Na3C6S [Pmmn] by ML-r2SCAN meta-GGA → average linear thermal expansion coefficient at 300 K 22 ppm/K
TmTa26B27 [P-3m1] by ML-r2SCAN, quasi-harmonic to first order → mean linear thermal expansion coefficient at 300 K from r2SCAN 5 ppm/K